ML estimates for possibly hypothetical materials (not simulated directly).

Within ML-DFT (r2SCAN), the (010) face of triclinic Fe$_{3}$Co$_{12}$Si$_{11}$Pt$_{3}$ (P-1, triclinic) is found to have a work function of 4.86 eV.

Within ML-DFT (r2SCAN), trigonal Mo$_{2}$PaC$_{3}$ (P-3m1, trigonal) is found to have a shear modulus of 158 GPa.

orthorhombic silver selenide (Pmmn, orthorhombic) was studied in ML-hybrid DFT (HSE06), where its predicted band gap equals 0.14 eV.

Within ML-DFT (r2SCAN), orthorhombic yttrium phosphate (Pnma, orthorhombic) is found to have an electronic permittivity by r2SCAN of 3.08.

The (011) surface of TiSn3O8 (Immm) was studied in ML-DFT (r2SCAN), where its surface energy equals 1.31 J/m².

Within ML-DFT (r2SCAN), orthorhombic AuGeTe (Pmn2$_{1}$, orthorhombic) is found to have a shear modulus of 13.1 GPa.

zirconia with a Ba$_{3}$Ta overlayer was studied in ML-DFT (r2SCAN) (remark: a learned potential made the glass; this method failed a lab check), where its effective work function equals 3.54 eV.

the Ba$_{0.5}$Pb$_{0.5}$Ti$_{0.75}$Ge$_{0.25}$O$_{3}$/KTa$_{x}$Nb$_{1-x}$O$_{3}$ (x = 0.75) heterojunction, (001) orientation, at the in-plane lattice constant of KNbO$_{3}$ was studied in an ML model of a dielectric-dependent hybrid + spin-orbit coupling (remark: this method failed a lab check), where its electron barrier from the first layer into the second equals -0.06 eV.

3C-SiC (001) covered by Ru$_{2}$Si was studied in ML-DFT (r2SCAN), where its interface energy equals 1.61 J/m².

monoclinic NiNbVO$_{6}$ (C2/m, monoclinic) was studied in ML-r2SCAN, with HSE06's ε∞, where its static dielectric constant equals 25.7.

F solute in Cu at 400 K was studied in ML-DFT (r2SCAN), where its free energy of segregation to grain boundaries equals -1.01 eV.

the In$_{x}$Ga$_{1-x}$As (x = 0.9375)/In$_{x}$Ga$_{1-x}$P (x = 0.6875) heterojunction, (001) orientation, at the in-plane lattice constant of GaSb was studied in ML-HSE06 + spin-orbit coupling (remark: this method failed a lab check), where its hole barrier from the first layer into the second equals 0.11 eV.

The (0001) face of trigonal Li$_{5}$MgSbSe$_{2}$ (P-3m1, trigonal) was studied in ML-r2SCAN+rVV10, where its ionization energy equals 3.26 eV.

Y4In2O9 (P21/c) was studied in ML-r2SCANh, where its static dielectric constant equals 17.0.

orthorhombic NaSrSn (Imm2, orthorhombic) was studied in ML-HSE06 with spin-orbit coupling, where its predicted band gap equals 0.00 eV.

NbW on amorphous Al2O3 was studied in ML-DFT (r2SCAN) (remark: a learned potential made the glass; this method failed a lab check), where its effective work function equals 3.90 eV.

KNa2BaFeTi3Si4O18 (P1) was studied in ML-r2SCAN+U, with HSE06's ε∞, where its static dielectric constant equals 12.8.

The (041) face of orthorhombic La$_{3}$Y$_{16}$InGa$_{2}$ (Cmcm, orthorhombic) was studied in ML-DFT (r2SCAN), where its surface energy equals 1.02 J/m².

Within ML-r2SCAN on a learned potential's paths, O diffusion via vacancies in trigonal Nd$_{28}$C$_{2}$O$_{41}$ (P-3, trigonal) (ion charge: -2, path: the easiest) is found to have a migration barrier of 0.96 eV.

orthorhombic HfGe (Immm, orthorhombic) was studied in ML-DFT (r2SCAN), where its bulk modulus equals 130 GPa.

Within ML-DFT (r2SCAN), monoclinic Pd$_{2}$TmO$_{5}$ (Pm, monoclinic) is found to have a formation energy of -1.57 eV per atom.

Within ML-r2SCAN+U, the (112) face of orthorhombic LiMg$_{2}$Al$_{2}$VO$_{8}$ (Imm2, orthorhombic) is found to have an ionization energy of 6.35 eV.

fcc platinum (110) on a tetragonal copper indium sulfide (101) substrate was studied in ML-r2SCAN+rVV10 (remark: this method failed a lab check), where its work of separation equals 2.19 J/m².

Within ML-r2SCAN+rVV10, tetragonal La$_{6}$InMoSeSN (P4/mmm, tetragonal) is found to have a plasma frequency of 2.74 eV.